# ML estimates for real and hypothetical materials (not first-principles results)

We ran ML-r²SCAN on melt-quenched amorphous Ta0.58Si0.35La0.07Ox (remark: a learned potential made the glass) and found that its formation energy is -2.99 eV per atom. We ran ML-r²SCAN on H2 S1 V2 (space group P-3m1) and found that its bulk resistivity at room temperature is 31.2 micro-ohm cm. We ran ML-r2SCAN+rVV10 on two-layer AuSiS3 (remark: this method failed a lab check) and found that its work of adhesion (W_ad) is 0.268 J/m². When Cr2 K1 Na2 O8 Rb1 (space group C2221) is calculated with ML-r²SCAN, the CBM effective mass is 8.7 m0.